Crystal, Space group, Theory, Electron polaron binding [meV]
Cs3Y2ScSe6, C2/m, ML-r2SCAN+rVV10 and r2SCAN, 53